Estimates, from a fitted model

Table. ML-estimated fundamental gap [eV].
Cd5STe4 | 1.5
Ba3B2TeS9 | 2.6
Tl4Eu0.4Pb0.6Se3 | 0.72
SrGe2S5 | 3.1
LaK3Cl6 | 6.4
Sr6Se5S (C2/m) | 3.7
Zr0.01Ga4Sn0.99Se7 | 2.6
Hf2BiCo2S7 | 0.78
Dy0.15Cs0.85 | 2.4
P8Se3 | 1.9
Gd0.98Tb0.02Ca4B3O10 | 6.1
AgNa2I3 | 3.7
CsNa2As | 0.70
Na2TlI3 (Pbcn) | 3.5
BaSc2Se4 | 1.7
Rb2In3CuSe6 | 1.6